compound & space group & functional & absorption of a small sphere in water (700 to 1350 nm) [μm²/μm³] \\
\hline
Sc$_4$RhCu$_2$Al & R$\bar{3}$m & ML-r²SCAN & 7.74 \\
Mg$_8$Pt$_2$Mo & Pmn2$_1$ & ML-r²SCAN & 4.36 \\
Li$_3$Ac$_6$Cu$_{14}$Si$_8$Pd$_6$ & P$\bar{4}$3n & ML-r²SCAN & 6.38 \\
PdZn$_4$In & C2/m & ML-r²SCAN & 2.90 \\
Pd$_2$SbAl$_3$ & P4/mmm & ML-r²SCAN & 3.90 \\
CsAlCo$_2$Pd$_6$Cl$_6$ & P4/mmm & ML-r²SCAN & 5.20 \\
La2AuSi3 & Fmmm & ML-r²SCAN & 4.98 \\
Sr3Cr2N6 & I4/mmm & ML-r²SCAN & 5.43 \\
Cu$_2$AgSn$_9$Rh$_6$ & R$\bar{3}$m & ML-r²SCAN & 5.73 \\
PtRhGe & I4/mmm & ML-r²SCAN & 5.29 \\
CaMg$_5$Pt$_2$ & Immm & ML-r²SCAN & 3.77 \\
Hf$_2$Mg$_3$Sc$_3$SiNi$_{12}$ & Imm2 & ML-r²SCAN & 4.58 \\
LaNiRuPd2 & P4/nmm & ML-r²SCAN & 4.07 \\
Mg$_2$Ta$_4$NbSi$_9$ & C222 & ML-r²SCAN & 3.75 \\
Ba3Ag4GePd2Au6 & F-43m & ML-r²SCAN & 6.14 \\
Sr2YAu6 & P6/mmm & ML-r²SCAN & 9.8 \\